Estimated by a model fitted to DFT

According to ML-predicted r2SCAN+rVV10, Fm-3m HoTe(100) on Pm-3n V3Ge(100) has an interface separation energy of 1.88 J/m².

At the ML-predicted r2SCAN+rVV10 level, R-3m TlErS2(0001) on P-3m1 CaZn2P2(0001) shows an interface separation energy of 0.33 J/m².

According to ML-predicted r2SCAN+rVV10, the interface between Sc(0001) and fluorite-structured NiSi2(111) (remark: this method has passed no lab check, and failed one on pairs that react) has a work of interfacial separation per unit area of 3.45 J/m².

At the ML-predicted r2SCAN+rVV10 level, a film of NbRu(111) on Ba2Nb5O9(001) shows an interface separation energy of 2.72 J/m².

At the ML-predicted r2SCAN+rVV10 level, a film of ThSiO4(100) on Y3TaO7(110) shows an interface separation energy of 1.95 J/m².

According to ML-predicted r2SCAN+rVV10, P21/c MoO2(010) on Fd-3m LaPt2(111) has an interface separation energy of 3.03 J/m².

At the ML-predicted r2SCAN+rVV10 level, a film of TiSi2(021) (Cmcm) on ScRh3(110) shows an interface separation energy of 5.05 J/m².

According to ML-predicted r2SCAN+rVV10, the interface between K(110) and rutile-structured SnO2(110) (remark: this method failed a lab check: a work of adhesion's change between two substrates) has a work of interfacial separation per unit area of 1.47 J/m².

According to ML-predicted r2SCAN+rVV10, a film of Ni3Se2(10-11) on VB2(10-12) has an interface separation energy of 2.72 J/m².

According to ML-predicted r2SCAN+rVV10, P-6m2 WN(0001) on Pm-3m LaSn3(100) has an interface separation energy of 3.51 J/m².

At the ML-predicted r2SCAN+rVV10 level, a film of Cd(0001) on CuInSe2(110) (remark: this method failed a lab check: work of separation) shows an interface separation energy of 0.58 J/m².

At the ML-predicted r2SCAN+rVV10 level, a film of trigonal La2O3(0001) on Ge(110) shows an interface separation energy of 1.08 J/m².

At the ML-predicted r2SCAN+rVV10 level, a film of Fe2B(001) on ThRh3(100) shows an interface separation energy of 5.12 J/m².

According to ML-predicted r2SCAN+rVV10, a film of YIr2(100) on NdCd(100) has an interface separation energy of 4.05 J/m².

At the ML-predicted r2SCAN+rVV10 level, a film of LaZn5(11-21) on BaTe2(112) (remark: this method failed a lab check: work of separation) shows an interface separation energy of 1.32 J/m².

At the ML-predicted r2SCAN+rVV10 level, a film of Ti3Al(10-10) on PdSi(011) shows an interface separation energy of 3.43 J/m².

According to ML-predicted r2SCAN+rVV10, a film of Ni(100) on LaRh2(110) has an interface separation energy of 3.41 J/m².

According to ML-predicted r2SCAN+rVV10, a film of cubic HfO2(111) on LiCl(100) has an interface separation energy of 0.33 J/m².

At the ML-predicted r2SCAN+rVV10 level, a film of CoSn2(101) on LuMg(110) shows an interface separation energy of 2.32 J/m².

At the ML-predicted r2SCAN+rVV10 level, Pnma Pt3Ge2(101) on Fm-3m PtIn2(111) shows an interface separation energy of 1.73 J/m².

At the ML-predicted r2SCAN+rVV10 level, a film of Al(110) on Na(111) shows an interface separation energy of 0.95 J/m².

According to ML-predicted r2SCAN+rVV10, a film of ThSe(100) on Zr(0001) has an interface separation energy of 2.06 J/m².

At the ML-predicted r2SCAN+rVV10 level, a film of Al(100) on OsSb2(010) (remark: this method failed a lab check: work of separation) shows an interface separation energy of 1.81 J/m².

At the ML-predicted r2SCAN+rVV10 level, a film of MgRh2O4(100) on NaBr(100) shows an interface separation energy of 1.1 J/m².

According to ML-predicted r2SCAN+rVV10, a film of BaAg2(011) on MgTe(10-10) (remark: this method failed a lab check: work of separation) has an interface separation energy of 0.67 J/m².

At the ML-predicted r2SCAN+rVV10 level, P-6m2 WC(11-20) on I4/mmm TiGa3(101) shows an interface separation energy of 3.74 J/m².

At the ML-predicted r2SCAN+rVV10 level, a film of YMg(100) on YIr2(100) shows an interface separation energy of 3.87 J/m².

At the ML-predicted r2SCAN+rVV10 level, a film of Mo3Si(110) on hexagonal CdS(11-20) (remark: this method failed a lab check: work of separation) shows an interface separation energy of 2.33 J/m².

At the ML-predicted r2SCAN+rVV10 level, a film of Pb2O3(10-1) on LiF(100) shows an interface separation energy of 0.47 J/m².

According to ML-predicted r2SCAN+rVV10, Ag(111) on Ti-ended Ti3AlC2(0001) (312 MAX structure) (remark: this method has passed no lab check, and failed one on pairs that react) has a work of interfacial separation per unit area of 3.29 J/m².

At the ML-predicted r2SCAN+rVV10 level, a film of Na(110) on MgMoN2(0001) (remark: this method failed a lab check: work of separation) shows an interface separation energy of 1.22 J/m².

According to ML-predicted r2SCAN+rVV10, Fd-3m LaNi2(100) on Pcca BiGaO3(100) (remark: this method failed a lab check: work of separation) has an interface separation energy of 2.39 J/m².